# Learned estimates of DFT results for known or invented materials (not calculations)

When silicon aluminum yttrium oxynitride glass (Al/(Si+Al+Y) = 0.31, Y/(Si+Al+Y) = 0.2, N/(N+O) = 0.2) is calculated with an ML model of a learned potential, the ρ is 3.25 g/cm³.
We ran an ML model of a learned potential on Se0.81S0.16As0.03 glass and found that its ρ is 3.76 g/cm³.
When Se0.6As0.24Ge0.16 glass is calculated with an ML model of a learned potential, the ρ is 4.08 g/cm³.
We ran an ML model of a learned potential on Se0.78Ga0.22 glass and found that its ρ is 4.37 g/cm³.
We ran an ML model of a learned potential on Se0.64As0.23Te0.13 glass and found that its ρ is 4.46 g/cm³.
When Si0.83Y0.17O1.92 glass is calculated with an ML model of a learned potential, the ρ is 2.64 g/cm³.
When amorphous As94Al6 oxynitride with 8% N is calculated with an ML model of a learned potential, the ρ is 3.61 g/cm³.
We ran an ML model of a learned potential on Te0.44Ge0.39Sb0.17 glass and found that its ρ is 5.58 g/cm³.
When Ge0.92La0.04Mg0.02Ti0.02O1.96 glass is calculated with an ML model of a learned potential, the ρ is 3.31 g/cm³.
We ran an ML model of a learned potential on Se0.56As0.22S0.16Si0.06 glass and found that its ρ is 3.68 g/cm³.
When As0.5Mg0.31Sb0.19 glass is calculated with an ML model of a learned potential, the ρ is 4.46 g/cm³.
When Si0.72Y0.28O1.86 glass is calculated with an ML model of a learned potential, the ρ is 3.02 g/cm³.